Estimates, from a fitted model

# ML-estimated θ_D [K]
Zr2Tb2O7: 521
Mo1.38Re3.62Si3: 339
Sn2Yb: 205
CCoSiW: 435
Ba2Cu2ZnIn2Se2: 225
Os2Ga10Yb: 285
cubic CuRh2Se3.55Te0.45 [Fd-3m]: 195
Na3Ni5P3Se2O20: 485
Sr3Nb2ZnO9: 401
HfNbTiCrZr: 235
V0.25Ta0.75: 252
GdMn4.8Cr1.2Sn6: 301
VSi7NiSe2: 444
Ga2PdPt: 288
Ir2ZrB2Si: 386
tellurium tetrabromide: 113
TbMg2Cr4F26: 293
thallium trichloride: 123
Nb2CsHSO9: 320
LuZnSi [P63/mmc]: 334
iridium monosulfide: 279
Rh3Ti5: 389
ZrPd1.95Ni0.05In: 233
Ba2CuSe0.51W0.49O6 [I4/m]: 342